Estimates for ideal, clean interfaces

Calculations on Fd-3m Si(110) on Pnma Sb2S3(101) with surrogate r²SCAN+rVV10 yield an interfacial work of separation of 1.34 J/m^2.

With surrogate r²SCAN+rVV10, we obtain for P4$_2$/nmc HfO$_2$(100)/P2$_1$/c SrBiO$_3$(10$\bar{1}$) an interfacial work of separation of 2.06 J/m^2.

Calculations on Pm$\bar{3}$m MgAg(110)/I4/mcm CuAl$_2$(110) with surrogate r²SCAN+rVV10 yield an interfacial work of separation of 1.98 J/m^2.

With surrogate r²SCAN+rVV10, we obtain for Pm$\bar{3}$m YAg(100)/R$\bar{3}$m AgInO$_2$(01$\bar{1}$2) (remark: this method failed a lab check: work of separation) an interfacial work of separation of 4.17 J/m^2.

With surrogate r²SCAN+rVV10, we obtain for P2$_1$/c Pt$_5$Se$_4$(001)/Fd$\bar{3}$m HfMo$_2$(110) an interfacial work of separation of 3.35 J/m^2.

With surrogate r²SCAN+rVV10, we obtain for Fm-3m Li3Sb(110) on I4/mmm Ba2PbO4(110) an interfacial work of separation of 1.68 J/m^2.

Calculations on I$\bar{4}$ ZnIn$_2$Se$_4$(100)/Pbcm TlF(100) with surrogate r²SCAN+rVV10 yield an interfacial work of separation of 0.14 J/m^2.

Calculations on P6$_3$/m Nb$_3$S$_4$(11$\bar{2}$0)/P$\bar{6}$m2 MoP(10$\bar{1}$1) with surrogate r²SCAN+rVV10 yield an interfacial work of separation of 2.14 J/m^2.

With surrogate r²SCAN+rVV10, we obtain for Sc(0001) on ZrSiO$_4$(100) (remark: this method failed a lab check: a work of adhesion's change between two substrates) an interfacial work of separation of 2 J/m^2.

With surrogate r²SCAN+rVV10, we obtain for Fm$\bar{3}$m LaTe(100)/Fm$\bar{3}$m SrSe(100) (remark: this method failed a lab check: work of separation) an interfacial work of separation of 0.98 J/m^2.

With surrogate r²SCAN+rVV10, we obtain for P6$_3$/mmc NbSe$_2$(0001)/P$\bar{4}$2$_1$c Pd$_4$Se(100) an interfacial work of separation of 1.61 J/m^2.

With surrogate r²SCAN+rVV10, we obtain for Fm-3m Al(110) on P63/mmc AgAlO2(10-10) (remark: this method failed a lab check: work of separation) an interfacial work of separation of 2.13 J/m^2.